Surrogate-model predictions for materials that may not exist (not calculations).

compound & space group & case & theory & result \\
\hline
CuTi3Mn4As4 & Pm & (112) slab & ML-RPBE & hydrogen adsorption energy calculated with the RPBE functional -0.73 eV \\
BiRu4In3 & R-3m & (0001) slab & an ML model of the study of adsorption in HSE06+D4 (starting from r2SCAN's structures) & adsorption energy of hydrogen from HSE06 with the D4 dispersion correction -0.78 eV \\
Ag5In3 & C2/c & (221) surface & an ML model of the study of adsorption in HSE06+D4 (starting from r2SCAN's structures) & adsorption energy of hydrogen from HSE06 with the D4 dispersion correction 0.17 eV \\
PdCoFe & P4mm & (001) slab & an ML model of the study of adsorption in HSE06+D4 (starting from r2SCAN's structures) & HCOO adsorption energy (HSE06+D4) -1.28 eV \\
VCo4Au & C2/m & (310) surface & ML-RPBE & carbon adsorption energy calculated with the RPBE functional 1.67 eV \\
TiV3Ru4 & Pmmm & (110) surface & ML-RPBE & CH3 adsorption energy using the revised PBE functional of Hammer, Hansen and Nørskov 0.18 eV \\
TiSc2Sb & Cmcm & (130) slab & ML-RPBE & oxygen adsorption energy calculated with the RPBE functional -3.34 eV \\
Au6YSi2 & P4/mmm & (112) slab & ML-r2SCAN & energy of hydrogen adsorption with the regularized-restored SCAN (r²SCAN) functional -0.13 eV \\
PdIr2Ni3Sc3Zr3 & Pm & (011) slab & ML-r2SCAN & *OH adsorption energy ΔE from r2SCAN -2.28 eV \\
RuSbBi & P212121 & (102) surface & ML-RPBE & CO adsorption energy using the revised PBE functional of Hammer, Hansen and Nørskov -1.84 eV \\
ZrDy2S5 & Pnma & (001) slab & ML-RPBE & hydrogen adsorption energy calculated with the RPBE functional 0.85 eV \\
Pt9Sc2La & R-3m & (0001) slab & ML-r2SCAN & *CO adsorption energy ΔE from r2SCAN -2.13 eV \\
TiAg6F12 & R-3 & (0001) slab & an ML model of the study of adsorption in HSE06+D4 (starting from r2SCAN+rVV10's structures) & CO adsorption energy (HSE06+D4) -0.63 eV \\
Ce2La2O7 & Fd-3m & (310) slab & an ML model of the study of adsorption in HSE06 (starting from r2SCAN's structures) & ΔE_H* (HSE06) -1.26 eV \\
ScNbC2 & R-3m & (10-14) surface & ML-RPBE & hydrogen adsorption energy calculated with the RPBE functional -0.64 eV \\
Y2Ge8Te2Se9 & Pmmm & (113) slab & an ML model of the study of adsorption in HSE06 (starting from r2SCAN's structures) & adsorption energy E_ads of OH calculated with the HSE06 hybrid functional -0.03 eV \\
SrTaCu2As3 & R3m & (11-23) surface & ML-RPBE & hydrogen adsorption energy calculated with the RPBE functional -0.06 eV \\
AlZn2Ga2Ir & P3 & (20-21) surface & ML-RPBE & oxygen adsorption energy calculated with the RPBE functional -0.84 eV \\
ZrPtZnTa & Pmmm & (111) slab & ML-RPBE & H2O adsorption energy using the revised PBE functional of Hammer, Hansen and Nørskov -0.67 eV \\
LiNaK2S2 & Ibam & (010) slab & an ML model of the study of adsorption in HSE06 (starting from r2SCAN+rVV10's structures) & adsorption energy E_ads of CO calculated with the HSE06 hybrid functional -0.14 eV \\
MoSi2O7 & P4bm & (001) slab & ML-RPBE & carbon adsorption energy calculated with the RPBE functional 3.86 eV \\
Sn2Ga3ZnAl2 & R-3m & (11-23) slab & an ML model of the study of adsorption in HSE06 (starting from r2SCAN's structures) & ΔE_S* (HSE06) -0.99 eV \\
Al5Ga6Mo & Immm & (001) slab & an ML model of the study of adsorption in HSE06 (starting from r2SCAN's structures) & adsorption energy E_ads of CO calculated with the HSE06 hybrid functional -0.94 eV \\
Ni4Zr3Si4 & Immm & (103) slab & an ML model of the study of adsorption in HSE06+D4 (starting from r2SCAN's structures) & adsorption energy of hydrogen from HSE06 with the D4 dispersion correction -0.92 eV \\
Au9NaSi3 & C2/m & (001) slab & an ML model of the study of adsorption in HSE06 (starting from r2SCAN's structures) & adsorption energy E_ads of CH3 calculated with the HSE06 hybrid functional 0.54 eV \\
Cu5Cs2Si4 & C2/m & (112) slab & ML-r2SCAN & *H2O adsorption energy ΔE from r2SCAN -0.62 eV \\
Ir2Zr3Ho & Pmc21 & (010) slab & ML-RPBE & oxygen adsorption energy calculated with the RPBE functional -2.78 eV \\
BiPO4 & I41/a & (112) slab & an ML model of the study of adsorption in HSE06+D4 (starting from r2SCAN's structures) & CO adsorption energy (HSE06+D4) -0.46 eV \\
CuBaS2 & P4/nmm & (001) slab & ML-r2SCAN & *OOH adsorption energy ΔE from r2SCAN 3.89 eV \\
Au3YbGe & P4mm & (001) slab & ML-RPBE & chlorine adsorption energy calculated with the RPBE functional -1.10 eV \\
HgYO3 & P42nm & (110) slab & ML-r2SCAN & *H2O adsorption energy ΔE from r2SCAN -1.03 eV \\
Cu3SbSe4 & I-42m & (102) slab & ML-RPBE & CO adsorption energy using the revised PBE functional of Hammer, Hansen and Nørskov -0.43 eV \\